Machine-learning estimates, not calculations

1. orthorhombic BaSiO$_3$ (001) grown on orthorhombic TaVO$_5$ (101): surrogate r²SCAN+rVV10 work of separation 0.44 J/m2